## Ra2GdTaO6 (space group Fm-3m, No. 225)
ML-r²SCAN results
effective mass of electrons: 0.7 m₀

## amorphous Si38Zr37Mg17Zn8 oxide
ML-r2SCAN+rVV10 results
remark: a learned potential made the glass
energy of formation ΔEf: -3.2 eV/atom